Estimates for ideal, clean interfaces

With surrogate r2SCAN+rVV10, we obtain for P6/mmm YGa2(0001) on R-3m MoB2(10-11) a work of interfacial separation of 3.6 J m⁻².
With surrogate r2SCAN+rVV10, we obtain for a film of hexagonal GaS(0001) on rhombohedral LaCuO2(11-20) a work of interfacial separation of 0.3 J m⁻².